Mg6Au3In2 in C2/m was studied in ML-r2SCAN, where its energy of formation equals -0.37 eV/atom.

SrLa3Rh in P63/mmc was studied in ML-r2SCAN, where its energy of formation equals -0.30 eV/atom.

Fe2Ta3S6 in R32 was studied in ML-r2SCAN, where its energy of formation equals -0.97 eV/atom.

Ca6Al9Cu4Si3Ni6 in C2/m was studied in ML-r2SCAN, where its energy of formation equals -0.46 eV/atom.

Within ML-HSE06, Ca2NBr in R-3m is found to have an energy of formation of -1.51 eV/atom.

KRbNa2Si6Sn2As12 in P-1 was studied in ML-HSE06+D3, where its energy of formation equals -0.25 eV/atom.

CaCN2 in P-1 was studied in ML-r2SCAN, where its energy of formation equals -0.94 eV/atom.

Ba3GdScS6 in R-3c was studied in ML-r2SCANh, where its energy of formation equals -2.46 eV/atom.

MnCoGe2 in Pmmm was studied in ML-r2SCAN, where its energy of formation equals -0.01 eV/atom.

Within ML-r2SCAN+U+rVV10, Cs2PdBr6 in P21/c is found to have an energy of formation of -1.14 eV/atom.

Within ML-r2SCAN+rVV10, As4S4ICl3 in R3m is found to have an energy of formation of -0.33 eV/atom.

Ho2CoC in Immm was studied in ML-r2SCAN, where its energy of formation equals -0.33 eV/atom.